Surrogate-model predictions

Compound & Space group & System & Theory & Result \\
\hline
rutile germanium dioxide & P4$_{2}$/mnm & As-Ga pair (As$_{\mathrm{Ge}}$–Ga$_{\mathrm{Ge}}$) & ML-estimated HSE06 & binding energy (> 0 is attractive) for As$_{\mathrm{Ge}}^{•}$ + Ga$_{\mathrm{Ge}}$′ → (As$_{\mathrm{Ge}}$–Ga$_{\mathrm{Ge}}$)$^{×}$ 0.46 eV \\
beta-gallium oxide & C2/m & Lu at the Ga position next to an interstitial vanadium atom & estimated HSE06 & binding energy (> 0 is attractive) for Lu$_{\mathrm{Ga}}^{×}$ + vanadium$_{\mathrm{i}}^{••}$ → (Lu$_{\mathrm{Ga}}$–vanadium$_{\mathrm{i}}$)$^{••}$ 0.05 eV \\